(101)-oriented AsBaFFe surface [#129], from the bulk band edges by ML-r2SCAN+U => ionization energy 3.65 eV
bilayer Nb2SeS2 by ML-r2SCAN+rVV10 (remark: this method failed a lab check) => interlayer separation energy 0.379 J m-2